| compound | space group | case | method | remark | result |
|---|---|---|---|---|---|
| amorphous Ge33Sb14Te53 | - | - | ML-r2SCAN | a learned potential made the glass | εs 38.5 |
| tetragonal Ga2AsP(112) [zincblende (110)]/trigonal silica(10-11) junction, coincidence cell 2 | - | - | ML-r2SCAN+rVV10 | this method failed a lab check | ideal work of separation (W_sep) 1.61 J/m² |
| SiO2/HfO2 (amorphous, oxide dipole layer with In/P = 75/25) | - | - | ML-r2SCAN | a learned potential made the glass; this method failed a lab check; the HfO2 is largely crystalline | ΔVt -0.190 V |
| ordered La2FeSi0.5Ge0.5B2 | I4mm, No. 107 | - | ML-r2SCAN | - | bulk modulus B 79 GPa |
| Ba3F10Hf | Cmcm, No. 63 | La substituting for Hf, optimal growth conditions for forming the defect | ML-r2SCAN with HSE06 band edges | further charges may be stable | defect formation energy E^f for a mid-gap Fermi level -0.94 eV |
| titanium nitride (100) contact to ML palladium diselenide | - | - | ML-r2SCAN+rVV10 | - | ideal work of separation (unrelaxed) 1.42 J/m² |
| ordered Mg0.5Hg0.25Cd0.25Se | I-42m, No. 121 | - | ML-r2SCAN | - | shear modulus 15.9 GPa |
| a-Bi31As17Se21S31 (at.%) | - | - | ML-r2SCAN | a learned potential made the glass | εs 21.8 |
| BeReN2 | Pna21 | - | ML-r2SCAN, quasi-harmonic to first order | - | direction-averaged linear expansion coefficient αL(300 K) computed with the r2SCAN functional 3.8 ×10⁻⁶ K⁻¹ |
| RuS16W7 | Amm2, No. 38 | - | ML-r2SCAN | - | bulk modulus B 46.9 GPa |
| Cs4H10Mg3 | Cmce, No. 64 | Ba substituting for Cs | ML-HSE06 | further charges may be stable | E(1+/0) - E_VBM 3.92 eV |
| AuMg2Pd8 | C2/m, No. 12 | - | ML-r2SCAN | - | estimated energy gap 0.00 eV |
| Ba3Hf2O5S2 | P4/mmm, No. 123 | - | ML-r2SCAN+rVV10, averaged at 300 K | - | average hole effective mass 1.12 m₀ |
| cubic ruthenium disulfide (100) contacted by hexagonal AuSn(10-11) | - | - | ML-r2SCAN+rVV10 with HSE06 band edges | this method failed a lab check | n-type SBH 0.29 eV |
| KMnMoO4F | Pna21 | - | ML-r2SCAN | - | conduction-band effective mass 9.5 m₀ |
| Pm-3m MgAg(100) on P4/nmm LaSF(001) | - | - | ML-r2SCAN+rVV10 | this method failed a lab check | ideal work of separation (W_sep) 0.91 J/m² |
| Ti3C2Cl2 contact to ML lead iodide | - | - | ML-r2SCAN+rVV10 | - | ideal work of separation (unrelaxed) 0.19 J/m² |
| As2InNaO7 | C2, No. 5 | - | ML-r2SCAN | - | conduction-band effective mass 0.39 m₀ |
| C16H8I2N2O2 | P-1, No. 2 | - | ML-HSE06 | - | estimated energy gap 2.92 eV |
| O20PSb4V3 | P2_12_12_1, No. 19 | T = 300 K | ML-r2SCAN | - | monoisotopic lattice thermal conductivity 1.68 W/mK |
| Y3O3(OH)Se | Cm | (010) surface, from the bulk band edges | ML-r2SCAN | - | E_vac − E_VBM 4.18 eV |
| CoZnZr2 | Fm-3m, No. 225 | - | ML-r2SCAN | - | plasma frequency 3.23 eV |
| Pm-3m RuAl(110) on Fm-3m TiC(100) | - | - | ML-r2SCAN+rVV10 | this method failed a lab check | ideal work of separation (W_sep) 3.63 J/m² |
| Al3Pb on hafnium oxide | - | - | ML-r2SCAN | a learned potential made the glass; this method failed a lab check | metal gate effective work function 3.50 eV |